# Approximate values from a learned model (not simulated directly)

ML-r2SCAN, quasi-harmonic to first order run on In₂ZnSiN₄ (I-42m) finished: average linear CTE at room temperature (r2SCAN) = 4.4 10⁻⁶/K